Machine-learning estimates for known or invented materials (not simulated directly):

crystal & symmetry & case & functional & surface energy γ [J/m²] \\
\hline
NbNi8 & I4/mmm & (211) surface & ML-PBEsol & 2.74 \\
monoclinic Na4Bi3PbAu & P2/m & (100) surface & ML-r2SCAN & 0.27 \\
rhombohedral HgInPTe & R3m & (0001) surface & ML-r2SCAN+rVV10 & 0.47 \\
triclinic Li3VO4·8H2O & P1 & (1-10) surface & ML-r2SCAN+U & 0.31 \\
cubic PaRu2In & Fm-3m & (111) surface & ML-r2SCAN & 1.56 \\
MgTl2I4 & P42/mbc & (100) surface & ML-r2SCAN & 0.11 \\
monoclinic KTlIn2Te3 & P2/m & (11-4) surface & ML-r2SCAN+rVV10 & 0.35 \\
orthorhombic Zr2TaC2 & Fddd & (011) surface & ML-r2SCAN & 2.45 \\
orthorhombic TaWGa & Fmmm & (111) surface & ML-r2SCAN & 2.50 \\
Mg9N7 & P-1 & (21-1) surface & ML-r2SCAN & 1.13 \\
orthorhombic RbV15Si9O7 & Imm2 & (130) surface & ML-r2SCAN & 1.11 \\
monoclinic Mn6I5Br & Cm & (021) surface & ML-r2SCAN+rVV10 & 0.20 \\
BaAlTl2In7Te14 & P212121 & (010) surface & ML-r2SCAN+rVV10 & 0.37 \\
tetragonal Zr4CdPd3 & P4/mmm & (001) surface & ML-r2SCAN & 1.51 \\
Ca4P2S & Fd-3m & (100) surface & ML-r2SCAN+rVV10 & 0.72 \\
orthorhombic BaZn2Hf2O7 & Cmcm & (001) surface & ML-r2SCAN & 1.12 \\
monoclinic Na2PdP4Se8 & Cm & (010) surface & ML-r2SCAN+rVV10 & 0.31 \\
orthorhombic LiInSb2 & Pca21 & (210) surface & ML-r2SCAN+rVV10 & 0.49 \\
RbSc4NiO2Te2 & P-3m1 & (10-12) surface & ML-r2SCAN & 0.42 \\
hexagonal ZrAgCd & P-6m2 & (10-10) surface & ML-r2SCAN & 1.46 \\
monoclinic CaAgGe & C2/m & (010) surface & ML-r2SCAN & 1.03 \\
Mn6FeRu & Cmmm & (010) surface & ML-r2SCAN & 2.02 \\
cubic PbSiO3 & Pm-3m & (110) surface & ML-r2SCAN & 0.35 \\
tetragonal NbFe2Pt3 & P4/mmm & (312) surface & ML-r2SCAN & 2.27 \\